Estimates for ideal, clean interfaces

the SrZn₂P₂(0001) [P-3m1]/bismuth oxysulfide (021) [Pnnm] interface was studied in estimated r²SCAN+rVV10, where its work of separation equals 0.7 J/m².
Within estimated r²SCAN+rVV10, the iron(II,III) oxide (100) [Fd-3m]/gallium oxide (100) [C2/m] interface (remark: this method failed a lab check: work of separation) is found to have a work of separation of 1.6 J/m².
Within estimated r²SCAN+rVV10, Pnma BeAl2O4(100) on P42/mnm TiO2(101) is found to have a work of separation of 2.1 J/m².
Within estimated r²SCAN+rVV10, the diniobium carbide (0001)–cobalt aluminide (110) interface (remark: this method has passed no lab check, and failed one on pairs that react) is found to have a work of separation of 4.8 J/m².
Within estimated r²SCAN+rVV10, the titanium(10-11) [P6₃/mmc]/sodium yttrium sulfide (10-14) [R-3m] interface (remark: this method failed a lab check: work of separation) is found to have a work of separation of 1.5 J/m².
the aluminum(110) [Fm-3m]/Zr₅Te₄(100) [I4/m] interface was studied in estimated r²SCAN+rVV10, where its work of separation equals 0.7 J/m².
Within estimated r²SCAN+rVV10, P6/mmm TaB2(10-11) on I4/m Nb4N5(100) is found to have a work of separation of 2 J/m².
Within estimated r²SCAN+rVV10, the NbAu₂(10-10) [P6/mmm]/LaRh₂(100) [Fd-3m] interface is found to have a work of separation of 4.1 J/m².
Within estimated r²SCAN+rVV10, the scandium dodecaboride (110) [Fm-3m]/Sr₂ZnN₂(001) [I4/mmm] interface (remark: this method failed a lab check: work of separation) is found to have a work of separation of 1.8 J/m².
the erbium(10-10) [P6₃/mmc]/ZrRh₃(110) [Pm-3m] interface was studied in estimated r²SCAN+rVV10, where its work of separation equals 4.5 J/m².
Fd-3m Si(100) on Cmcm La3TaO7(100) was studied in estimated r²SCAN+rVV10, where its work of separation equals 1.4 J/m².
the tantalum diboride (0001) [P6/mmm]/indium niobate (010) [P2/c] interface was studied in estimated r²SCAN+rVV10 (remark: this method failed a lab check: work of separation), where its work of separation equals 2.7 J/m².